monoclinic Ag₂ZnO₂ (C2/c) by ML-r²SCAN -> mean lattice thermal conductivity with one isotope of each element at 300 K by the Boltzmann equation in r2SCAN 2.87 W/(m K)
monoclinic NdHo₃S₆ (P2₁/m), 300 K by ML-r²SCAN -> isotopically pure lattice thermal conductivity 3.5 W/(m K)
trigonal Nd₂O₂S (P-3m1) by ML-r²SCAN -> mean lattice thermal conductivity with one isotope of each element at 300 K by the Boltzmann equation in r2SCAN 14.8 W/(m K)
orthorhombic Ga₅P₃Te₃ (Pmm2), 300 K by ML-r2SCAN+rVV10 -> isotopically pure lattice thermal conductivity 8.3 W/(m K)